Values estimated by a neural network for materials that may not exist (not calculations).

ML-r2SCAN+rVV10 run on TaRuSe4 (2L) (remark: this method failed a lab check) finished: work of separation = 0.36 J/m²
ML-r2SCAN+rVV10 run on bilayer CdCl2O6 (remark: this method failed a lab check) finished: work of separation = 0.34 J/m²
ML-r2SCAN+rVV10 run on HfTeS4 (2L) (remark: this method failed a lab check) finished: work of separation = 0.26 J/m²
ML-r2SCAN+rVV10 run on AgNH3Br (2L) (remark: this method failed a lab check) finished: work of separation = 0.33 J/m²
ML-r2SCAN+rVV10 run on Ni2BiTe2 (2L) (remark: this method failed a lab check) finished: work of separation = 0.44 J/m²
ML-r2SCAN+rVV10 run on VAgP2S6 (2L) (remark: this method failed a lab check) finished: work of separation = 0.25 J/m²
ML-r2SCAN+rVV10 run on NiPtS4 (2L) (remark: this method failed a lab check) finished: work of separation = 0.38 J/m²
ML-r2SCAN+rVV10 run on Cr2SeI2 (2L) (remark: this method failed a lab check) finished: work of separation = 0.26 J/m²
ML-r2SCAN+rVV10 run on bilayer AgAlP2Te6 (remark: this method failed a lab check) finished: work of separation = 0.28 J/m²
ML-r2SCAN+rVV10 run on NbIrS4 (2L) (remark: this method failed a lab check) finished: work of separation = 0.35 J/m²
ML-r2SCAN+rVV10 run on TiTeS (2L) (remark: this method failed a lab check) finished: work of separation = 0.32 J/m²
ML-r2SCAN+rVV10 run on ZrTeS (2L) (remark: this method failed a lab check) finished: work of separation = 0.28 J/m²